Machine-learning estimates, not calculations

Task: estimate the surrogate HSE06 result for a complex of substitutional sulfur on the germanium sublattice and a nitrogen atom at an interstitial site in germanium (remark: shallow levels aren't counted).
Answer: transition level for +1/0 relative to the VBM 0.54 eV

Task: estimate the estimated r2SCAN result for Fe on Si moving with a neighbouring V_Si in C54 TiSi2.
Answer: activation energy for migration 1.2 eV

Task: estimate the ML-HSE06 result for an yttrium atom occupying a zirconium site next to an extra, interstitial nitrogen atom in baddeleyite (ZrO2).
Answer: binding energy (positive if they attract) (Y_Zr(0) + N_i(+3) → Y_Zr–N_i(+3)) 0.72 eV

Task: estimate the ML-estimated HSE06 result for substitutional Sn on the Hf sublattice next to an extra, interstitial C atom in monoclinic HfO2 (remark: shallow levels aren't counted).
Answer: transition level above valence band (+2/+1) 2.96 eV

Q: What does estimated HSE06 give for the nearest-neighbour configuration of a single Ni interstitial and the Sr_La substitutional defect in rhombohedral LaAlO3 (R-3c)?
A: The defect-pair binding energy for Sr_La(-1) + Ni_i(+4) → Sr_La–Ni_i(+3) is 1.05 eV.

Task: estimate the ML-predicted HSE06 result for N on O's site next to interstitial vanadium (V, which isn't a vacancy) in beta-Ga2O3 (C2/m).
Answer: association energy for Fermi level in the middle of the gap (positive = bound) 1.43 eV

Task: estimate the ML-HSE06 result for Cd substituting for Hf directly beside the F_i defect in HfZrO4 (Pc) (an ordered alloy) (remark: shallow levels aren't counted).
Answer: 0/-1 level below the conduction band minimum 4.65 eV

Q: What does ML-estimated HSE06 give for the Zn-on-Ga substitution paired with Ti on the Ga sublattice at nearest-neighbour distance in CuAu-I ordered InGaAs2 (P-4m2) (an ordered alloy)?
A: The energy released by the reaction Ti_Ga(+1) + Zn_Ga(-1) → Ti_Ga–Zn_Ga(0) is 0.28 eV.

Q: What does ML-predicted HSE06 give for one C atom in an interstitial position next to substitutional Be on the Ca site in fluorite CaF2?
A: The binding energy (attraction positive) for Be_Ca(0) + C_i(+4) → Be_Ca–C_i(+4) is 2.15 eV.

Task: estimate the ML-estimated HSE06 result for the nearest-neighbour configuration of a vacant N site and the Na_i defect in bulk hexagonal BN.
Answer: binding energy of the complex formed via v_N(-1) + Na_i(0) → v_N–Na_i(-1) 2.8 eV

Task: estimate the surrogate HSE06 result for a vacancy on the gallium site beside lanthanum in place of one gallium atom in wurtzite GaN.
Answer: energy released by the reaction La_Ga(+1) + v_Ga(+1) → La_Ga–v_Ga(+2) 1.75 eV

Q: What does ML-HSE06 give for Ta occupying one Zn site and K at a site normally held by Zn on neighbouring sites in B4 ZnO?
A: The binding energy with pair and constituents neutral is 3.18 eV.